Estimates, from a fitted model

Columns: ML-estimated thermal conductivity [W m⁻¹ K⁻¹]; ML-estimated mean atomic volume [Å³ per atom]; ML-estimated bulk modulus B [GPa]; ML-estimated fusion temperature [K]
LiAlNiS3, 2.46 18.12 53 1306
TiSi0.9504Sn0.0096, 16.4 14.91 144 2202
K1 Sb1 Te2, 0.80 35.5 24.1 913
chalcopyrite CdSiSb2, 4.58 29.2 56 823
ScAgSe2, 1.08 22.1 61 1408
Cs1 O2 Yb1 [P63/mmc, hexagonal], 2.39 17.99 79 1937
Mg6 P10 Si3 Zn3, 3.15 19.75 71 1500
As3 Fe1, 6.1 16.82 116 1186
O1 Sn4, 16.2 24.1 54 624
KYb0.1Y0.9W2O8 [C2/c, monoclinic], 3.10 13.05 112 1601
Nb3Ge2, 14.4 16.61 185 2373
europium hafnate (Eu2Hf2O7), 2.76 13.28 180 2520
AgSc(WO4)2, 1.99 12.27 130 1413
Cr0.57CuSn1.43S4, 1.08 19.76 67 1118
AgSn0.9In0.1Se2, 0.401 24.2 50 921
Ca4 Eu1 In3 O10, 2.93 13.76 125 1953
ZnSnP0.17As1.83, 2.91 24.9 63 1049
Ag1 B1 S2, 1.51 16.60 79 1023
HfFeSb, 10.0 18.41 126 1800
Na1 Te1, 0.98 32.0 17.5 820
Dy3NbS7, 0.84 20.5 76 1790
SrLu1.94Dy0.06S4, 1.94 23.4 72 1991
Cd0.13Mn0.87Te, 1.61 27.7 36.1 1286
SrCrNbFeS6, 1.03 19.61 59 1443